Machine-learning estimates, not calculations

| Crystal | Space group | System | Theory | Result |
|---|---|---|---|---|
| polar orthorhombic HfO2 | - | Se on O's site next to interstitial Na | ML-HSE06 | binding energy (positive if they attract) (between neutral defects) 0.29 eV |
| monoclinic ZrO2 | - | Li_Zr-W_Zr complex | estimated HSE06 | binding energy (positive if they attract) (Li_Zr(-3) + W_Zr(+2) → Li_Zr–W_Zr(-1)) 1.62 eV |
| zinc-blende InP | - | nearest-neighbor pair of W on the In site and O on the P site | estimated HSE06 | charge-neutral pair binding energy 1.05 eV |
| alpha-quartz SiO2 | - | Cd on the Si site next to a F atom at an interstitial site | ML-HSE06 | neutral complex dissociation energy 1.42 eV |
| rutile SnO2 | P42/mnm | Hf_Sn substitutional defect paired with Sc on the Sn sublattice at nearest-neighbour distance | ML-HSE06 | Fermi-level-dependent binding energy at the valence band's top 0.32 eV |
| ZB GaAs | - | single Sc atom replacing Ga paired with N substituting for As at nearest-neighbour distance | surrogate HSE06 | charge-conserving binding energy for N_As(0) + Sc_Ga(0) → N_As–Sc_Ga(0) 0.54 eV |
| diamond cubic Si | Fd-3m | Ag_Si-Li_i pair | estimated HSE06 | binding energy of the complex formed via Ag_Si(0) + Li_i(+1) → Ag_Si–Li_i(+1) 0.42 eV |
| wurtzite AlN | P63mc | vacancy of N next to a vacancy of N | ML-estimated HSE06 | reaction energy gain for v_N(+2) + v_N(+2) → v_N–v_N(+4) -1.09 eV |
| hafnon, HfSiO4 | - | In on Si's site next to Mg on Si's site | estimated HSE06 | neutral binding energy 0.86 eV |
| cubic In2O3 | - | complex of the O vacancy and an extra, interstitial K atom | ML-HSE06 | binding energy associated with v_O(+1) + K_i(+1) → v_O–K_i(+2) -0.31 eV |
| zinc-blende ZnSe | F-43m | oxygen atom at an interstitial site beside magnesium substituting for zinc | ML-predicted HSE06 | binding energy in the neutral charge state 0.29 eV |
| α-Al2O3 | - | single Sc atom replacing Al with C on the O sublattice as its nearest neighbour | ML-estimated HSE06 | energy gain upon C_O(+6) + Sc_Al(0) → C_O–Sc_Al(+6) 0.29 eV |
| 4H-SiC | - | complex of a missing Si atom and an extra, interstitial Cu atom | estimated HSE06 | binding energy evaluated at mid-gap 3 eV |
| cuprite (Cu2O) | - | vacancy of O next to interstitial F | ML-HSE06 | E_B (neutral) 0.94 eV |
| wurtzite GaN | P63mc | Cl replacing a N atom paired with a Cr_i interstitial | ML-predicted HSE06 | binding energy (attraction positive) for Cl_N(+2) + Cr_i(0) → Cl_N–Cr_i(+2) 0.25 eV |
| quartz-type GeO2 | - | Li on the Ge site next to Ti in place of one Ge atom | estimated HSE06 | neutral-state association energy 0.95 eV |
| wurtzite ZnO | - | one P atom in place of a host O atom and the Fe_i defect side by side | ML-predicted HSE06 | neutral-state association energy 2 eV |
| HfZrO4 | Pc | Si on the Hf site next to interstitial Co, an ordered alloy | ML-HSE06 | E_B (neutral) 1.09 eV |
| hexagonal La2O3 | - | Na interstitial immediately neighbouring the Ti_La substitutional defect | surrogate HSE06 | charge-neutral pair binding energy 1.19 eV |
| β-Ga2O3 | C2/m | Li_Ga-Mn_Ga complex | ML-predicted HSE06 | binding energy, neutral complex from neutral partners 1.41 eV |
| anatase TiO2 | - | F_O-In_Ti complex | surrogate HSE06 | binding energy with pair and constituents neutral 3.05 eV |
| rock-salt MgO | - | Mn_Mg substitutional defect paired with Na occupying one Mg site at nearest-neighbour distance | estimated HSE06 | complex binding energy, Mn_Mg(0) + Na_Mg(-1) → Mn_Mg–Na_Mg(-1) 0.02 eV |
| rhombohedral LaAlO3 | - | nearest-neighbour configuration of Li on the La sublattice and Li on the La sublattice | ML-predicted HSE06 | binding energy (positive if they attract) (Fermi level at mid-gap) -0.32 eV |
| bulk 2H-MoS2 | - | Na in place of one Mo atom paired with P replacing a S atom | ML-HSE06 | binding energy (positive if they attract) (Fermi level at the conduction band's bottom) -0.97 eV |